Surrogate-model predictions

Task: estimate the ML-r2SCAN+rVV10 result for an Im-3m W (110)/Pnma BeAl2O4 (101) stack (remark: this method failed a lab check: work of separation).
Answer: interfacial work of separation 2.1 J/m2

Q: What does ML-r2SCAN+rVV10 give for a Fm-3m DyH2 (111)/Fm-3m Rb2PtCl6 (111) stack (remark: this method failed a lab check: work of separation)?
A: The interfacial work of separation is 1.3 J/m2.

Task: estimate the ML-r2SCAN+rVV10 result for P63/mcm Y5Si3(10-10) on P63/mmc Ti(0001).
Answer: interfacial work of separation 3.3 J/m2

Q: What does ML-r2SCAN+rVV10 give for Pm-3m BaMoO3(100) on Pm-3m ZrIr3(111)?
A: The interfacial work of separation is 2.6 J/m2.

Q: What does ML-r2SCAN+rVV10 give for a Fm-3m NaI (110)/F-43m InSb (100) stack?
A: The interfacial work of separation is 0.4 J/m2.

Q: What does ML-r2SCAN+rVV10 give for a Pnma PtGe (101)/Pm-3m Fe4N (110) stack?
A: The interfacial work of separation is 3.6 J/m2.

Task: estimate the ML-r2SCAN+rVV10 result for a Cmcm VB (111)/Pmc2_1 AlInN2 (010) [wurtzite (10-10)] stack (remark: this method failed a lab check: work of separation).
Answer: interfacial work of separation 2.6 J/m2

Task: estimate the ML-r2SCAN+rVV10 result for an I4/mmm Mn2Au (001)/Fm-3m Pt (111) stack.
Answer: interfacial work of separation 4.4 J/m2